- AgNi$_6$S$_8$ in R$\bar{3}$, rhombohedral: ML-r2SCAN shear modulus 28.7 GPa
- C$_{10}$H$_9$FN$_2$O$_4$ in I4$_1$/acd, tetragonal, interstitial fluorine: ML-r2SCAN with HSE06 band edges (remark: further charges may be stable) (+/0) defect level above the top of the valence band 0.82 eV
- amorphous ZnZrO3 on GaN: ML-r2SCAN with hybrid band edges (remark: a learned potential made the glass; this method failed a lab check) ΔE$_c$ (ZnZrO$_3$ relative to GaN) 0.98 eV
- YPt$_3$ contact to AlN (000$\bar{1}$): ML-r2SCAN interface energy 1.57 J m-2
- carbon in P6$_3$/mmc, hexagonal, dilute substitutional nitrogen impurity: ML-r2SCAN+rVV10 solution energy E$_{sol}$ (elemental solute reference) 1.02 eV
- TeS3O4F8 in C2/m, at 300 K: ML-r2SCAN k$_L$ (no isotope scattering) 0.67 W/mK
- P-6m2 WC(10-10) on P63/m Si3N4(0001): ML-r2SCAN+rVV10 with HSE06 band edges (remark: this method failed a lab check) Schottky barrier to the conduction band 4.19 eV
- OsNb3N2 in P63/mmc: ML-r2SCAN bulk modulus B 302 GPa